# ML estimates for materials that may not exist

NaSrBO3 (P21/c, no. 14); ML-r2SCAN meta-GGA; electron polaron binding: 169 meV
PdFeNbSi (F-43m, no. 216); ML-r2SCAN meta-GGA; rms Fermi velocity: 2.96 ×10⁵ m/s